Estimated by a model fitted to DFT

- ZrIr$_3$(111)/Pt$_3$Si(110): estimated r2SCAN+rVV10 work of interfacial separation 4.7 J m-2
- Pd(111)/Pb(100): estimated r2SCAN+rVV10 work of interfacial separation 2.9 J m-2
- Co$_2$FeAl(111)/TaAs$_2$(20-1): estimated r2SCAN+rVV10 work of interfacial separation 3 J m-2
- CaAg(001)/NbGa$_3$(112): estimated r2SCAN+rVV10 work of interfacial separation 1.9 J m-2
- Co$_2$MnGa(100)/Ca$_4$As$_2$O(001): estimated r2SCAN+rVV10 (remark: this method failed a lab check: work of separation) work of interfacial separation 1.6 J m-2
- I4/mmm NbPd3(001) on I4/mcm Ir3Si(101): estimated r2SCAN+rVV10 work of interfacial separation 5.3 J m-2
- BP(111)B/BaPdS$_2$(110): estimated r2SCAN+rVV10 work of interfacial separation 0.7 J m-2
- RuO$_2$(101)/V$_3$B$_2$(110): estimated r2SCAN+rVV10 work of interfacial separation 5.7 J m-2
- Fm-3m Fe3Si(111) on Pm-3m MgPd(111): estimated r2SCAN+rVV10 work of interfacial separation 3 J m-2
- Fd-3m YIr2(111) on I4/mmm TiAl3(001): estimated r2SCAN+rVV10 work of interfacial separation 3.8 J m-2
- ThRh$_3$(111)/Cu$_2$O(111): estimated r2SCAN+rVV10 (remark: this method failed a lab check: work of separation) work of interfacial separation 2.8 J m-2
- cubic PbTiO$_3$(110)/CdF$_2$(110): estimated r2SCAN+rVV10 work of interfacial separation 1.4 J m-2
- P3121 IrGe4(10-11) on Pna21 ZnCl2(110): estimated r2SCAN+rVV10 (remark: this method failed a lab check: work of separation) work of interfacial separation 0.4 J m-2
- Sn(100)/HgCdO$_2$(100): estimated r2SCAN+rVV10 (remark: this method failed a lab check: work of separation) work of interfacial separation 0.9 J m-2
- Al(111)/Gd$_3$GaO$_6$(110): estimated r2SCAN+rVV10 (remark: this method failed a lab check: work of separation) work of interfacial separation 0.9 J m-2
- LiNbO$_2$(0001)/TiNiSn(110): estimated r2SCAN+rVV10 work of interfacial separation 0.9 J m-2
- Nb$_2$AlC(0001)/SrHg(111): estimated r2SCAN+rVV10 work of interfacial separation 2.3 J m-2
- TbHg(110)/Cs$_2$O(0001): estimated r2SCAN+rVV10 (remark: this method failed a lab check: work of separation) work of interfacial separation 0.4 J m-2
- LiPd(10-10)/HfTe$_2$(0001): estimated r2SCAN+rVV10 work of interfacial separation 1.4 J m-2
- Pmmn CuTe(001) on Pnma YScO3(100): estimated r2SCAN+rVV10 (remark: this method failed a lab check: work of separation) work of interfacial separation 0.4 J m-2
- P6222 NbSi2(10-11) on Im-3m Fe(110): estimated r2SCAN+rVV10 work of interfacial separation 4.2 J m-2
- Cmcm V2B3(010) on Fm-3m Ag(110): estimated r2SCAN+rVV10 work of interfacial separation 3 J m-2
- P4132 Ta3Al2C(100) on I41md TaP(001): estimated r2SCAN+rVV10 work of interfacial separation 4.6 J m-2
- Pm-3m KZnF3(110) on Fm-3m HoN(100): estimated r2SCAN+rVV10 work of interfacial separation 1.1 J m-2
- Na(100)/Ti$_6$Ge$_5$(010): estimated r2SCAN+rVV10 work of interfacial separation 1.1 J m-2
- NbIr$_3$(100)/AlAs(110): estimated r2SCAN+rVV10 (remark: this method failed a lab check: work of separation) work of interfacial separation 3.4 J m-2
- Ti(0001)/YNi$_2$(111): estimated r2SCAN+rVV10 work of interfacial separation 3.4 J m-2
- AlP(100)/BaO(100): estimated r2SCAN+rVV10 work of interfacial separation 1.7 J m-2
- P63/mmc C(0001) on Fddd BaAu2P4(001): estimated r2SCAN+rVV10 (remark: this method failed a lab check: work of separation) work of interfacial separation 0.3 J m-2
- FeNi$_3$(100)/YP(100): estimated r2SCAN+rVV10 work of interfacial separation 2.7 J m-2
- Fm-3m Co2FeAl(111) on Fm-3m ThO2(111): estimated r2SCAN+rVV10 (remark: this method failed a lab check: work of separation) work of interfacial separation 2.2 J m-2
- Ti$_2$AlC(0001)/CuSe$_2$(010): estimated r2SCAN+rVV10 work of interfacial separation 4 J m-2